However they are worded, all statements below give machine-learned estimates of the named method's results, not calculations or measurements. Some random noise has been added.

If you need the binding energy for SiGe with the Cd_Ge substitutional defect sitting right next to one B atom in place of a host Si atom (remark: all defects neutral), ML-HSE06 gives 0.7 eV.
Turning to Si (Fd-3m) containing an interstitial Ni atom attached to a vacancy with two C on neighbouring lattice sites (remark: all defects neutral), the ML-HSE06 interstitial-to-cluster binding energy amounts to about 2.7 eV.
Q: What is the ML-HSE06 binding energy (cost of moving the two defects far apart, all species neutral) for a single Ru interstitial adjacent to the Ta_Ge substitutional defect in germanium? A: 1.6 eV.
The table lists the ML-HSE06 sequential binding energy (energy with which the preformed neutral cluster holds one further neutral interstitial) for silicon containing the Ru interstitial attached to a vacancy with four Al on neighbouring lattice sites as 2.47 eV.
ML-HSE06 predicts the complex binding energy (sum of the two neutral formation energies minus that of the neutral pair) for Y at a site normally held by Ge and interstitial Au in adjacent positions in the SiGe, ordered as zinc blende (the real alloy is random) lattice to be 2.84 eV.
For the complex formed when Nb at an interstitial site joins a monovacancy with two Mg substituted in its first shell in germanium, the ML-HSE06 capture energy (drop in energy on adding one neutral interstitial to the neutral cluster) is about 2.1 eV.
